# Estimates from a network trained on simulations for real and hypothetical materials (not simulated directly)

AuAg3La6 (space group P-3), Ag–Au antisite pair, charge: 0 / ML-r2SCAN meta-GGA / energy to exchange two nearby atoms -0.08 eV
P9CoO25 (space group I-4), P–Co antisite pair, charge: 0 / ML-r2SCAN meta-GGA / energy to exchange two nearby atoms 2.31 eV
Hf3Ni5 (space group Cmmm), Hf–Ni antisite pair, charge: 0 / ML-r2SCAN meta-GGA / energy to exchange two nearby atoms 1.79 eV
Hf5Si3 (space group P6_3/mcm), Si–Hf antisite pair, charge: 0 / ML-r2SCAN meta-GGA / energy to exchange two nearby atoms 5.24 eV
CaTi4N5 (space group R-3m), Ti and Ca on each other's sites, charge: 0 / ML-r2SCAN meta-GGA / energy to exchange two nearby atoms 0.90 eV
PdRu2Zr3 (space group P4/mmm), Pd–Ru antisite pair, charge: 0 / ML-r2SCAN meta-GGA / energy to exchange two nearby atoms 0.04 eV
Ni2USb2 (space group P4/nmm), Ni–Sb antisite pair, charge: 0 / ML-r2SCAN meta-GGA / energy to exchange two nearby atoms 2.58 eV
Al3ZnIr4 (space group Im-3m), Al–Ir antisite pair, charge: 0 / ML-r2SCAN meta-GGA / energy to exchange two nearby atoms 3.41 eV
Rb3Fr2AtO6 (space group C2/m), Rb–At antisite pair, charge: 0 / ML-r2SCAN meta-GGA / energy to exchange two nearby atoms 4.34 eV
Sn2GaAgBa (space group I-4m2), Sn–Ga antisite pair, charge: 0 / ML-r2SCAN meta-GGA / energy to exchange two nearby atoms 0.18 eV
Ti2Gd2O7 (space group I4_1/a), Gd–Ti antisite pair, charge: 0 / ML-r2SCAN+U / energy to exchange two nearby atoms 2.25 eV
AlZr5YN8 (space group I4_1md), Y–Al antisite pair, charge: 0 / ML-r2SCAN meta-GGA / energy to exchange two nearby atoms -0.38 eV
CdGa4As4S (space group Cm), Cd and Ga on each other's sites, charge: 0 / ML-r2SCAN meta-GGA / energy to exchange two nearby atoms 0.51 eV
Ga5Y3O12 garnet, Ga–Y antisite pair, charge: 0 / ML-r2SCAN meta-GGA / energy to exchange two nearby atoms 2.80 eV
Sc2Fe5GaB2 (space group P4/mbm), Sc and B on each other's sites, charge: 0 / ML-r2SCAN meta-GGA / energy to exchange two nearby atoms 3.15 eV
BaAlCu10Pd2 (space group Fmmm), Cu and Pd on each other's sites, charge: 0 / ML-r2SCAN meta-GGA / energy to exchange two nearby atoms -0.05 eV